Estimated by a model fitted to DFT

- InGaZnO₄ in P2/m, No. 10, defect pair of a lanthanum dopant on a zinc site and a zirconium dopant on an indium site, ordered alloy structure: ML-estimated DFT-HSE06 E_b for E_F at the CBM (positive means attraction) -0.1 eV
- wurtzite AlN in P6₃mc, No. 186, arsenic interstitial migration, net charge 0: ML-estimated DFT-r2SCAN migration barrier 1.18 eV
- zinc-blende CdTe in F-43m, Sn on Cd's site next to interstitial C: ML-predicted DFT-HSE06 (remark: shallow levels aren't counted) trap level E_t − E_v (2+/0) 0.79 eV
- ZB GaAs, defect pair of a bromine dopant on an arsenic site and a nickel dopant on a gallium site: ML-DFT-HSE06 E_b for neutral pair from neutral constituents (positive means attraction) 1.53 eV
- alpha-Al₂O₃, defect pair of a magnesium dopant on an aluminum site and a magnesium dopant on an aluminum site: ML-estimated DFT-HSE06 E_b for E_F at the VBM (positive means attraction) 0.22 eV
- wurtzite GaN, defect pair of an arsenic dopant on a nitrogen site and a phosphorus dopant on a gallium site: ML-predicted DFT-HSE06 E_b for (As_N-P_Ga)× formed from As_N× + P_Ga× (positive means attraction) 1.09 eV
- monoclinic ZrO₂ in P2₁/c, No. 14, defect pair of a magnesium dopant on a zirconium site and an antimony dopant on a zirconium site: ML-DFT-HSE06 E_b for E_F at the CBM (positive means attraction) -0.11 eV
- low quartz (SiO₂), defect pair of a lutetium dopant on a silicon site and a hydrogen interstitial: ML-DFT-HSE06 E_b for (Lu_Si-Hᵢ)• formed from Lu_Si× + Hᵢ• (positive means attraction) 1.23 eV
- monoclinic HfO₂ in P2₁/c, No. 14, defect pair of a copper interstitial and a nitrogen interstitial: estimated DFT-HSE06 E_b for (Cuᵢ-Nᵢ)•••• formed from Cuᵢ•• + Nᵢ•• (positive means attraction) -0.54 eV
- rutile GeO₂ in P4₂/mnm, No. 136, defect pair of an iodine dopant on an oxygen site and a silicon dopant on a germanium site: surrogate DFT-HSE06 E_b for E_F at the CBM (positive means attraction) 0.07 eV
- 4H-SiC, defect pair of a bismuth dopant on a silicon site and an oxygen dopant on a silicon site: ML-DFT-HSE06 (remark: shallow levels aren't counted) trap level E_t − E_v (1-/2-) 3.05 eV
- periclase (MgO), defect pair of a strontium dopant on a magnesium site and a manganese interstitial: ML-DFT-HSE06 (remark: shallow levels aren't counted) trap depth E_c − E_t (0/1-) 0.47 eV
- rhombohedral LaAlO₃ in R3̄c, No. 167, defect pair of a phosphorus dopant on an oxygen site and an oxygen vacancy: surrogate DFT-HSE06 (remark: shallow levels aren't counted) trap level E_t − E_v (7+/5+) 1.05 eV
- hexagonal La2O3 in P-3m1, Ga on La's site next to Ge on La's site: surrogate DFT-HSE06 E_b for neutral pair from neutral constituents (positive means attraction) 0.27 eV
- cubic Sc2O3 in Ia-3, Mo on Sc's site next to interstitial Cu: ML-DFT-HSE06 E_b for (Mo_Sc-Cuᵢ)× formed from Mo_Sc′ + Cuᵢ• (positive means attraction) 1.1 eV
- hafnon (HfSiO₄), defect pair of a cadmium dopant on a hafnium site and a scandium dopant on a silicon site: ML-predicted DFT-HSE06 (remark: shallow levels aren't counted) trap level E_t − E_v (1+/0) 0.43 eV
- cubic Y₂O₃, defect pair of a chlorine dopant on an oxygen site and a copper dopant on an yttrium site: estimated DFT-HSE06 E_b for neutral pair from neutral constituents (positive means attraction) 5.45 eV
- diamond cubic Si in Fd3̄m, No. 227, defect pair of substitutional germanium and a beryllium interstitial: surrogate DFT-HSE06 (remark: shallow levels aren't counted) trap level E_t − E_v (2+/0) 0.49 eV
- cubic ZnTe, defect pair of a nitrogen dopant on a tellurium site and a zirconium dopant on a zinc site: ML-DFT-HSE06 E_b for (N_Te-Zr_Zn)′ formed from N_Te′ + Zr_Zn× (positive means attraction) 0.56 eV
- β-Ga2O3 in C2/m, As on Ga's site next to interstitial O: ML-estimated DFT-HSE06 E_b for E_F at midgap (positive means attraction) 0.11 eV
- tetragonal rutile SnO₂, defect pair of a calcium dopant on a tin site and a chromium interstitial: estimated DFT-HSE06 E_b for (Ca_Sn-Crᵢ)•• formed from Ca_Sn′ + Crᵢ••• (positive means attraction) 2.65 eV
- h-BN, defect pair of a calcium dopant on a boron site and a potassium interstitial: surrogate DFT-HSE06 (remark: shallow levels aren't counted) trap level E_t − E_v (1+/0) 1.23 eV
- wurtzite BeO in P6₃mc, No. 186, defect pair of a chromium interstitial and a hydrogen interstitial: surrogate DFT-HSE06 E_b for (Crᵢ-Hᵢ)•••• formed from Crᵢ••• + Hᵢ• (positive means attraction) -1.9 eV
- HfZrO₄ in Pc, No. 7, defect pair of a germanium dopant on a zirconium site and a tungsten dopant on a hafnium site, ordered alloy structure: estimated DFT-HSE06 (remark: shallow levels aren't counted) trap level E_t − E_v (4-/5-) 5.21 eV